{"compound": "Li6La3Sc3Be2Te13S", "space_group": "P1", "method": "ML-r2SCAN+rVV10", "vibrational free energy (298 K) [meV/atom]": -31}
{"compound": "Ca5ZnV2O12", "space_group": "Pn-3", "method": "ML-r²SCAN", "volume [Å³/atom]": 13}
{"compound": "ScLi3", "space_group": "Pmmn", "method": "ML-r²SCAN", "mean sound speed [km/s]": 3.4}
{"compound": "In2MnGa", "space_group": "P-1", "method": "ML-r²SCAN", "spin polarisation at Fermi level [%]": -10}
{"compound": "HoRhIn", "space_group": "P-62m", "method": "ML-r²SCAN", "interband ε2 (3 eV)": 15}
{"compound": "TiS2", "space_group": "R-3m", "system": "N incorporated on the S sublattice (N_S)", "method": "ML-HSE06", "remark": "further charges may be stable", "transition level below conduction band (0/-1) [eV]": 0.6}
{"compound": "Sr2PbGa2", "space_group": "P4/mbm", "method": "ML-r²SCAN", "net moment [μB/atom]": 0.00}
{"compound": "AgZnBSe3", "space_group": "I-4", "system": "at 300 K", "method": "ML-r2SCAN+rVV10", "lattice thermal conductivity in 100 nm grains [W/(m K)]": 1.0}
{"compound": "cotunnite-type BaH2", "method": "ML-r²SCAN", "hole polaron mass [m_e]": 2.7}
{"compound": "SrSmCuSeS2", "space_group": "F-43m", "method": "ML-r2SCAN+rVV10", "distance to the next valence band of its spin [eV]": 0.01}
{"compound": "AgYS2", "space_group": "R-3m", "system": "F on S's site, in the growth that favours it most", "method": "ML-r2SCAN with HSE06 band edges", "remark": "further charges may be stable", "formation energy with Fermi level at valence band top (charge 0) [eV]": 2.5}
{"compound": "P63/mmc Ta2AlC(0001) on P3121 GaAsO4(0001)", "method": "ML-r2SCAN+rVV10", "shortest distance across [Å]": 2.0}
{"compound": "RhNiAg4", "space_group": "F-43m", "method": "ML-r²SCAN", "cohesive energy [eV/atom]": 3.3}
{"compound": "ScTi2VO6", "space_group": "P1", "method": "ML-r2SCAN+U", "longitudinal sound speed [km/s]": 8.2}
{"compound": "Ba2CaWO6", "space_group": "R-3", "method": "ML-r2SCAN shifted to the HSE06 gap", "refractive index at 589 nm": 2.1}
{"compound": "rock-salt MgO(100) on monoclinic AlNbO4(20-1)", "method": "ML-r2SCAN+rVV10 with HSE06 band edges", "conduction offset (film less substrate) [eV]": 2.0}
{"compound": "LiRaYS3", "space_group": "Cmcm", "method": "ML-r2SCAN with spin–orbit coupling", "conduction spin splitting coefficient α [eV Å]": 0.000}
{"compound": "CoPt5Zn4", "space_group": "P4/mmm", "method": "ML-r²SCAN", "reflectance (633 nm) [%]": 61}
{"compound": "trigonal Sb2Te(0001)/cubic CaS(100), coincidence cell 2", "method": "ML-r2SCAN+rVV10 with HSE06 band edges", "remark": "this method failed a lab check", "hole barrier [eV]": 1.3}
{"compound": "LaCr2C2", "space_group": "I4/mmm", "method": "ML-r²SCAN", "interband ε2 (2 eV)": 17}
{"compound": "Ba2Sr2Zn2Ni3Bi4As2", "space_group": "P-4m2", "method": "ML-r2SCAN+rVV10", "mean sound speed [km/s]": 2.1}
{"compound": "Sc2GeMoSe14", "space_group": "C2/c", "method": "ML-r2SCAN+rVV10", "net moment [μB/atom]": 0.00}
{"compound": "Tl2TiS3", "space_group": "P2_1/m", "method": "ML-r2SCAN and r2SCAN+rVV10", "highest polar longitudinal frequency [cm-1]": 408}
{"compound": "Rb3V2Br9", "space_group": "P63/mmc", "method": "ML-r2SCAN+U+rVV10", "volume [Å³/atom]": 31}